Rough figures, taken from calculations and perturbed at random.

At the approximate HSE06 level, the binding energy (positive if they attract) (between neutral defects) for Cl on Se's site next to Cl on Se's site in zinc-blende ZnSe (F-43m) (remark: the host may rearrange around Cl_Se–Cl_Se(0)) is about 0.47 eV.
Within the approximate HSE06 approximation, the transition level above valence band (+1/0) for the Bi–Bi complex (BiSi–BiSi) in diamond cubic Si (Fd-3m) takes the value 0.89 eV.
Question: For the Cu Σ5(310) grain boundary with S at interstitial site 1, what is the segregation energy per defect in approximate r²SCAN (VASP, on a learned potential's structure, cutoff ev: 450, mesh ang: 32)? Answer: -0.7 eV.
The approximate HSE06 prediction for the transition level above valence band (0/-1) of the S–S complex (SO–SO) in α-quartz SiO$_2$ (remark: at or just beyond a band edge in HSE06) is about 8.03 eV.
Checked the approximate r²SCAN+rVV10 with HSE06 band edges electron barrier for marcasite-type CuSe$_2$(010) on a rhombohedral KLaO$_2$(10-14) substrate (remark: this method failed a lab check: a barrier's change between two metals on one substrate) and got 3.45 eV.
If approximate r²SCAN+rVV10 with HSE06 band edges is used for the 2D heterostructure MgPSe$_3$/BiOBr, the resulting electron barrier from the lower sheet into the upper is about 1.6 eV.
The short answer is that the approximate HSE06 metastable transition level below conduction band (-1/-2) for La on Hf's site next to interstitial H in HfZrO4 (Pc, an ordered alloy) is about 2.6 eV.
Approximate r²SCAN | Na as an interstitial at the interface of Si0.5Ge0.5 on Si(001) (1.69×10¹⁴ per cm²) (remark: the alloy is an ordered stand-in) | segregation energy (from the interior of Si) | about -0.23 eV
Question: For diffusion of Si-site Sn via Si vacancies in diamond-cubic Si (neutral) (remark: In r2SCAN, at the lowest form, the triplet lies only +0.04 eV from the closed shell before it relaxes, and it has a path only in the smaller cell), what is the migration barrier (in all three dimensions) in approximate r²SCAN? Answer: 1.38 eV.
Method: approximate r²SCAN; property: upper bound on the migration barrier (in all three dimensions); structure: Au hopping between interstitial positions in α-quartz GeO$_2$ (+1 charge state); value: 1.06 eV.
Method: approximate HSE06 + SOC; property: hole barrier from the first layer into the second; structure: the In$_{0.6875}$Al$_{0.3125}$As$_{0.375}$Sb$_{0.625}$/In$_{0.9375}$Ga$_{0.0625}$As$_{0.5}$Sb$_{0.5}$ interface on a (001) InAs substrate; value: -0.16 eV.
